Properties predicted by machine learning for known or invented materials:

* TiRe2O6 (P42/mnm), (211) surface: ML-DFT (r2SCAN) specific surface energy 1.70 J/m2
* tetragonal Hg2 Li1 S4 Sb1 (100) (I-4, tetragonal): ML-r2SCAN+rVV10 specific surface energy 0.35 J/m2
* monoclinic B8 Co1 Fe3 (010) (Pm, monoclinic): ML-DFT (r2SCAN) specific surface energy 2.63 J/m2
* O′3-type Na3Co2SbO6 (001): ML-r2SCAN+U specific surface energy 0.97 J/m2
* AsLuSb (P4/nmm), (001) surface: ML-DFT (r2SCAN) specific surface energy 0.57 J/m2
* orthorhombic ordered Ba0.5Sr0.5Br2 (100) (P2_12_12_1, orthorhombic): ML-r2SCAN+rVV10 specific surface energy 0.36 J/m2
* ZnNi3Ge2 (P63/mmc), (10-11) surface: ML-DFT (r2SCAN) specific surface energy 1.26 J/m2
* trigonal Ca1 Hf5 N10 P4 (01-13) (P3m1, trigonal): ML-DFT (r2SCAN) specific surface energy 1.37 J/m2
* rhombohedral Mo1 Sc3 (11-26) (R-3m, rhombohedral): ML-DFT (r2SCAN) specific surface energy 1.37 J/m2
* monoclinic Al3 N4 Si1 (201) (Cm, monoclinic): ML-DFT (r2SCAN) specific surface energy 2.21 J/m2
* triclinic Ag2 Mn1 Mo6 Se8 (10-1) (P1, triclinic): ML-DFT (r2SCAN) specific surface energy 0.34 J/m2
* SrCu2Si2 (I4/mmm), (001) surface: ML-DFT (r2SCAN) specific surface energy 1.34 J/m2
* triclinic Ir1 La2 O12 Ta3 (20-1) (P-1, triclinic): ML-DFT (r2SCAN) specific surface energy 1.09 J/m2
* Sc4TiPt5 (P4/mmm), (001) surface: ML-DFT (r2SCAN) specific surface energy 1.71 J/m2
* rhombohedral Ca1 S4 Sb2 (0001) (R-3m, rhombohedral): ML-r2SCAN+rVV10 specific surface energy 0.14 J/m2
* orthorhombic Li3 P4 S2 (100) (Pbca, orthorhombic): ML-r2SCAN+rVV10 specific surface energy 0.33 J/m2
* cubic Ag1 Al1 Au1 Mg1 (100) (F-43m, cubic): ML-DFT (r2SCAN) specific surface energy 1.13 J/m2
* orthorhombic K1 Mg1 O12 Pb2 V3 Zn1 (111) (Ibca, orthorhombic): ML-r2SCAN+U specific surface energy 0.62 J/m2
* CdAl2SiN4 (I-4), (102) surface: ML-r2SCAN+rVV10 specific surface energy 2.42 J/m2
* CsH3As4O12 (P1), (10-1) surface: ML-DFT (r2SCAN) specific surface energy 0.29 J/m2
* tetragonal Co1 Mn2 W1 (111) (I4/mmm, tetragonal): ML-DFT (r2SCAN) specific surface energy 2.58 J/m2
* Zr2AlCrNi2 (I41/amd), (101) surface: ML-DFT-PBEsol specific surface energy 2.27 J/m2
* ZrNi4C3 (R-3m), (0001) surface: ML-DFT (r2SCAN) specific surface energy 1.48 J/m2
* Ge2TeS (Pm), (012) surface: ML-r2SCAN+rVV10 specific surface energy 0.32 J/m2